Learned estimates of DFT results

With ML-r2SCAN + SOC, we obtain for Pb3Te2Br2 (R-3m, rhombohedral) a spin-orbit-induced spin splitting in the conduction band of 0 meV.

With ML-r2SCAN + SOC, we obtain for Ba7GeO4(BO3)3Br (P-1, triclinic) a spin-orbit-induced spin splitting in the conduction band of 0 meV.